Machine-learning estimates, not calculations

Q: What does ML-estimated r2SCAN+rVV10 give for Os(0001) on HfSiO4(101) (zircon structure) (remark: this method failed a lab check: a work of adhesion's change between two substrates)?
A: The interfacial cleavage energy is 1.21 J/m2.

Task: estimate the ML-estimated r2SCAN+rVV10 result for B2 PrHg(110) covered by orthorhombic Ru5Si3(110).
Answer: work of separation (WoS) 3.45 J/m2

Task: estimate the ML-estimated r2SCAN+rVV10 result for Pnma SrRuO3(100) on I4/mmm Pt2Si(112).
Answer: work of separation (WoS) 2.69 J/m2

Task: estimate the ML-estimated r2SCAN+rVV10 result for cubic SrTiO3(100) covered by hexagonal CuAlO2(10-10).
Answer: work of separation (WoS) 0.93 J/m2

Q: What does ML-estimated r2SCAN+rVV10 give for body-centered cubic Mo(110) covered by tetragonal Ni3P(101)?
A: The work of separation (WoS) is 4.46 J/m2.

Q: What does ML-estimated r2SCAN+rVV10 give for cubic Ir(100) covered by TaN(11-20) (P-62m)?
A: The work of separation (WoS) is 2.88 J/m2.

Q: What does ML-estimated r2SCAN+rVV10 give for rhombohedral LiRhO2(0001) covered by zircon-type ThSiO4(100)?
A: The work of separation (WoS) is 0.83 J/m2.

Task: estimate the ML-estimated r2SCAN+rVV10 result for orthorhombic Cu2GeTe3(010) covered by full-Heusler Co2FeAl(100).
Answer: work of separation (WoS) 2.19 J/m2

Q: What does ML-estimated r2SCAN+rVV10 give for hexagonal WSe2(0001) covered by tetragonal Mo2B(211) (remark: this method failed a lab check: work of separation)?
A: The work of separation (WoS) is 0.91 J/m2.

Q: What does ML-estimated r2SCAN+rVV10 give for body-centered cubic Ta(100) covered by hexagonal Mg(10-11)?
A: The work of separation (WoS) is 2.4 J/m2.

Q: What does ML-estimated r2SCAN+rVV10 give for P4/mmm BaNb4O6(001) on Fm-3m Rh2P(100)?
A: The work of separation (WoS) is 2.39 J/m2.

Q: What does ML-estimated r2SCAN+rVV10 give for Pm-3m TmTl(110) on R-3m GeSb2Te4(0001) (remark: this method failed a lab check: work of separation)?
A: The work of separation (WoS) is 1.23 J/m2.